Machine-learning estimates for materials that may not exist (not calculations)

WRe2N (P-3m1) by ML-r2SCAN -> heat of formation -0.10 eV/atom
amorphous SiO2/HfO2 with an oxide layer of 75% Te and 25% Y by ML-r2SCAN (remark: a learned potential made the glass; this method failed a lab check; the HfO2 is largely crystalline) -> V_t shift -0.692 V